Learned estimates of DFT results for possibly hypothetical materials (not calculations)

We ran ML-HSE06 on monoclinic SiAgGe₁₀ [C2/m] and found that its predicted band gap is 0.0 eV.
We ran ML-HSE06 on orthorhombic Cu₄SnGeF₁₂ [Pbcn] and found that its predicted band gap is 1.4 eV.
When tetragonal Tl₂MnI₅ [P4/mmm] is calculated with ML-HSE06, the predicted band gap is 0.0 eV.
When orthorhombic Ir₃O₈ [Ama2] is calculated with ML-HSE06, the predicted band gap is 0.0 eV.
When triclinic Rb₂LaScTe [P1] is calculated with ML-HSE06, the predicted band gap is 0.0 eV.
When BeAlAsPo [R3m] is calculated with ML-DD-r2SCANH with spin-orbit coupling, the predicted band gap is 1.6 eV.
When trigonal KAgOsCl₆ [P312] is calculated with ML-HSE06, the predicted band gap is 1.4 eV.
We ran ML-HSE06 on Tb4AlZn2Pb [Cmcm] (remark: 4f levels left out) and found that its predicted band gap is 0.0 eV.
When monoclinic MgCr₂InSe₄O [Cm] is calculated with ML-HSE06, the predicted band gap is 0.4 eV.
When Na3Co7O14 [Cm] is calculated with ML-HSE06, the predicted band gap is 2.4 eV.
When monoclinic Sr₂YbTaO₆ [P2₁/c] is calculated with ML-evGW0, the predicted band gap is 5.0 eV.
When orthorhombic BaCaGa₄O₈ [Imm2] is calculated with ML-HSE06, the predicted band gap is 4.9 eV.
We ran ML-HSE06 on orthorhombic Li₂PtO₂ [Immm] and found that its predicted band gap is 3.3 eV.
We ran ML-HSE06 on hexagonal Ba₂Y₄O₂S₅Cl₂ [P6₃/m] and found that its predicted band gap is 3.6 eV.
We ran ML-HSE06+D3 on rhombohedral Mg₃OsI₈ [R3̄m] and found that its predicted band gap is 2.7 eV.
When orthorhombic SrCaSi₂O₆ [Imm2] is calculated with an ML model of an optimally tuned hybrid with spin-orbit coupling, the predicted band gap is 8.0 eV.
We ran ML-HSE06 on trigonal Ca₂₆RuC₂₇S₉ [P3m1] and found that its predicted band gap is 1.5 eV.
When monoclinic Mg₁₂V₃Fe₃Ni₂O₂₆ [P2₁/m] is calculated with ML-HSE06, the predicted band gap is 2.5 eV.
We ran ML-HSE06 on hexagonal Y₆Hf₂S₄N₅ [P6̄m2] and found that its predicted band gap is 0.0 eV.
When monoclinic Ta₂Mo₃O₁₄ [C2] is calculated with ML-HSE06, the predicted band gap is 3.6 eV.
We ran ML-HSE06 on orthorhombic Pt₂AgTe [Pmmm] and found that its predicted band gap is 0.0 eV.
When KLu(CO3)2 [C2/c] is calculated with ML-HSE06, the predicted band gap is 6.5 eV.
We ran ML-DD-RSH-CAM with spin-orbit coupling on tetragonal GdPS₄ [I4₁/acd] and found that its predicted band gap is 3.9 eV.
When monoclinic In₁₀Te₁₀Se₂S₃ [Cc] is calculated with ML-HSE06, the predicted band gap is 1.6 eV.